Predictions of a model fitted to DFT for real and hypothetical materials:

| Formula | Theory | Young's modulus [GPa] |
|---|---|---|
| cubic Laves phase GdRh₂ | ML-r²SCAN | 167 |